Surrogate-model predictions

formula  symmetry  case  functional  remark  result
silicon-I  -  pair made of a Co interstitial defect and a Mn interstitial defect  estimated HSE06  shallow levels aren't counted  trap level Et − Ev (+2/+1) 0.56 eV
ordered Hf0.5Zr0.5O2  No. 7  pair made of substitutional Ge on the Hf site and substitutional Si on the Zr site, ordered alloy  ML-estimated HSE06  shallow levels aren't counted  trap level Et − Ev (0/-2) 4.2 eV
m-hafnium dioxide  -  pair made of substitutional N on the O site and substitutional Na on the Hf site  ML-predicted HSE06  shallow levels aren't counted  trap level Et − Ev (+4/+3) 0.9 eV
4H-SiC  P63mc  N on Si's site next to P on Si's site  surrogate HSE06  shallow levels aren't counted  trap level Et − Ev (+2/+1) 1.31 eV
monoclinic zirconium oxide  -  pair made of substitutional As on the Zr site and a Zr vacancy defect  estimated HSE06  shallow levels aren't counted  trap level Et − Ev (-3/-5) 3.95 eV
α-aluminium oxide  No. 167  pair made of substitutional Ga on the Al site and substitutional Li on the Al site  ML-predicted HSE06  shallow levels aren't counted  trap level Et − Ev (+1/0) 0.76 eV